Surrogate-model predictions

estimated HSE06 gives oxygen at a silicon site next to interstitial germanium in SiGe, ordered as zinc blende (the real alloy is random) a binding energy associated with O_Si(0) + Ge_i(+1) → O_Si–Ge_i(+1) of 2.22 eV. surrogate HSE06 predicts that S substituting for O and a vacant Al site on neighbouring sites in α-Al2O3 (remark: shallow levels aren't counted) has a transition level for +4/+3 relative to the VBM of 0.5 eV. estimated HSE06 predicts that a vacancy on the As sublattice and interstitial Mn side by side in CuAu-I ordered InGaAs2 (an ordered alloy) has a pair binding energy at total charge +1 of 0.82 eV. ML-estimated HSE06 predicts that C on N's site next to Te on O's site in orthorhombic Si2N2O (remark: shallow levels aren't counted) has a ε(+1/0) − E_V of 1.84 eV. ML-HSE06 gives the N_Si substitutional defect in the first coordination shell of Mg at a site normally held by Si in diamond cubic Si a neutral complex dissociation energy of 2.41 eV. ML-predicted HSE06 gives the H interstitial and interstitial Mn side by side in baddeleyite-type HfO2 a binding energy (attraction positive) for H_i(+1) + Mn_i(+1) → H_i–Mn_i(+2) of 0.04 eV. surrogate HSE06 gives interstitial Fe beside S at a N site in wurtzite GaN (P63mc) a binding energy of the pair in charge state +1 of 0.03 eV. estimated HSE06 gives a H atom at an interstitial site beside a Fe atom at an interstitial site in bixbyite In2O3 (Ia-3) (remark: shallow levels aren't counted) a +2/+1 ionization level above the VBM of 2.02 eV.